ML-r2SCAN+U gives CaYMgF7 [Cc] a formation enthalpy of -3.92 eV/atom. ML-r2SCAN meta-GGA gives CaIn4Ag2 [P42/mnm] a formation enthalpy of -0.21 eV/atom.